{"compound": "YWN3", "space_group": "C2/c", "system": "interstitial H", "method": "ML-r²SCAN with HSE06 band edges", "remark": "further charges may be stable", "E(+1/0) - E_VBM [eV]": 2.72}
{"compound": "Eu2WO6", "space_group": "P212121", "system": "W on Eu's site", "method": "ML-r²SCAN with HSE06 band edges", "remark": "further charges may be stable", "E(+1/0) - E_VBM [eV]": 2.90}
{"compound": "Cd2GeSe4", "space_group": "Pnma", "system": "Ge vacancy", "method": "ML-HSE", "remark": "further charges may be stable", "E(+1/0) - E_VBM [eV]": 0.99}
{"compound": "KMg2Al2SbTe4", "space_group": "C2, #5", "system": "potassium-site thulium", "method": "ML-DD-RSH-CAM", "remark": "further charges may be stable; 4f levels left out", "E(+1/0) - E_VBM [eV]": 2.27}
{"compound": "Si2O(SO4)", "space_group": "#114", "system": "substitutional N on the Si site (N(Si))", "method": "ML-r²SCAN with HSE06 band edges", "remark": "further charges may be stable", "E(+1/0) - E_VBM [eV]": 1.55}
{"compound": "lithium chromium protactinium oxide (Li4CrPaO6)", "space_group": "#5", "system": "native Pa interstitial (Pa(i))", "method": "ML-HSE", "remark": "further charges may be stable", "E(+1/0) - E_VBM [eV]": 3.75}
{"compound": "Na6Ge9SbN12Cl3", "space_group": "#2", "system": "native Cl interstitial (Cl(i))", "method": "ML-r²SCAN with HSE06 band edges", "remark": "further charges may be stable", "E(+1/0) - E_VBM [eV]": 0.93}
{"compound": "cadmium zinc vanadium selenide (Cd3Zn12VSe16)", "space_group": "#160", "system": "substitutional Al on the Zn site (Al(Zn))", "method": "ML-r²SCAN with HSE06 band edges", "remark": "further charges may be stable", "E(+1/0) - E_VBM [eV]": 1.55}
{"compound": "potassium lanthanum vanadium oxide (KLa5V2O13)", "space_group": "#12", "system": "substitutional C on the O site (C(O))", "method": "ML-HSE", "remark": "further charges may be stable", "E(+1/0) - E_VBM [eV]": 2.96}
{"compound": "platinum selenide (PtSe2)", "space_group": "#166", "system": "substitutional F on the Se site (F(Se))", "method": "ML-DD-RSH-CAM", "remark": "further charges may be stable", "E(+1/0) - E_VBM [eV]": 0.42}
{"compound": "KCaP3O9", "space_group": "#188", "system": "native K interstitial (K(i))", "method": "ML-DD-RSH-CAM", "remark": "further charges may be stable", "E(+1/0) - E_VBM [eV]": 8.59}
{"compound": "magnesium manganese selenide (Mg3MnSe4)", "space_group": "#31", "system": "substitutional Nb on the Mg site (Nb(Mg))", "method": "ML-HSE", "remark": "further charges may be stable", "E(+1/0) - E_VBM [eV]": 1.79}
{"compound": "Cu4GeP10", "space_group": "#160", "system": "P-site vacancy (V(P))", "method": "ML-HSE", "remark": "further charges may be stable", "E(+1/0) - E_VBM [eV]": 0.82}
{"compound": "bismuth magnesium selenide (Bi2MgSe4)", "space_group": "#227", "system": "substitutional Cu on the Mg site (Cu(Mg))", "method": "ML-HSE", "remark": "further charges may be stable", "E(+1/0) - E_VBM [eV]": 0.06}
{"compound": "cadmium zinc selenide (CdZnSe2)", "space_group": "#31", "system": "substitutional Al on the Zn site (Al(Zn))", "method": "ML-r²SCAN+rVV10 with HSE06 band edges", "remark": "further charges may be stable", "E(+1/0) - E_VBM [eV]": 1.82}
{"compound": "lithium titanium nitride (Li2TiN2)", "space_group": "#139", "system": "substitutional Mn on the Li site (Mn(Li))", "method": "ML-HSE", "remark": "further charges may be stable", "E(+1/0) - E_VBM [eV]": 2.16}
{"compound": "P2S3", "space_group": "P-1", "system": "interstitial H", "method": "ML-r²SCAN+rVV10 with HSE06 band edges", "remark": "further charges may be stable", "E(+1/0) - E_VBM [eV]": 1.41}
{"compound": "thortveitite-type Lu2Si2O7", "system": "substitutional Zr on the Lu site (Zr(Lu))", "method": "ML-HSE", "remark": "further charges may be stable", "E(+1/0) - E_VBM [eV]": 5.34}
{"compound": "bismuth magnesium sulfide (Bi2MgS4)", "space_group": "#10", "system": "Bi antisite on the Mg site (Bi(Mg))", "method": "ML-r²SCAN+rVV10 with HSE06 band edges", "remark": "further charges may be stable", "E(+1/0) - E_VBM [eV]": 1.66}
{"compound": "RbLa2AgS4", "space_group": "Cmcm", "system": "Ag on La's site", "method": "ML-r²SCAN+rVV10 with HSE06 band edges", "remark": "further charges may be stable", "E(+1/0) - E_VBM [eV]": 0.36}
{"compound": "BaSr2Ag12P6", "space_group": "P21", "system": "P vacancy", "method": "ML-r²SCAN with HSE06 band edges", "remark": "further charges may be stable", "E(+1/0) - E_VBM [eV]": 0.45}
{"compound": "bismuth yttrium oxide (BiYO4)", "space_group": "#139", "system": "native Bi interstitial (Bi(i))", "method": "ML-HSE", "remark": "further charges may be stable", "E(+1/0) - E_VBM [eV]": 1.98}
{"compound": "Rb2UO2(As2O7)", "space_group": "#59", "system": "native Rb interstitial (Rb(i))", "method": "ML-HSE", "remark": "further charges may be stable", "E(+1/0) - E_VBM [eV]": 3.43}
{"compound": "Mg22Ga2Mo7N30", "space_group": "C2/m", "system": "Mg on Mo's site", "method": "ML-HSE", "remark": "further charges may be stable", "E(+1/0) - E_VBM [eV]": 0.54}
{"compound": "yttrium scandium nitride (YSc2N3)", "space_group": "#164", "system": "substitutional C on the N site (C(N))", "method": "ML-HSE", "remark": "further charges may be stable", "E(+1/0) - E_VBM [eV]": 0.16}
{"compound": "CaPdP2O7", "space_group": "#74", "system": "substitutional Br on the O site (Br(O))", "method": "ML-HSE", "remark": "further charges may be stable", "E(+1/0) - E_VBM [eV]": 1.15}
{"compound": "AlSiSe3", "space_group": "#162", "system": "substitutional F on the Se site (F(Se))", "method": "ML-r²SCAN+rVV10 with HSE06 band edges", "remark": "further charges may be stable", "E(+1/0) - E_VBM [eV]": 1.42}
{"compound": "Ca2GdN2F", "space_group": "Pnma", "system": "Gd on N's site", "method": "ML-r²SCAN with HSE06 band edges", "remark": "further charges may be stable", "E(+1/0) - E_VBM [eV]": 1.75}
{"compound": "zinc oxide (ZnO2)", "space_group": "#164", "system": "substitutional C on the O site (C(O))", "method": "ML-HSE", "remark": "further charges may be stable", "E(+1/0) - E_VBM [eV]": 1.08}
{"compound": "SrBi2SiO6", "space_group": "Cmc21", "system": "Zr on Bi's site", "method": "ML-r²SCAN with HSE06 band edges", "remark": "further charges may be stable", "E(+1/0) - E_VBM [eV]": 3.46}
{"compound": "gallium aluminum nitride (GaAlN2)", "space_group": "#33", "system": "Al-site vacancy (V(Al))", "method": "ML-r²SCAN with HSE06 band edges", "remark": "further charges may be stable", "E(+1/0) - E_VBM [eV]": 1.62}
{"compound": "BiInTeO6", "space_group": "P321", "system": "Te vacancy", "method": "ML-r²SCAN with HSE06 band edges", "remark": "further charges may be stable", "E(+1/0) - E_VBM [eV]": 0.96}